Predictions of a model fitted to DFT (not calculations)

With ML-r²SCAN, we obtain for VMoNi2 (P4/mmm, #123) a Js of 0.077 T.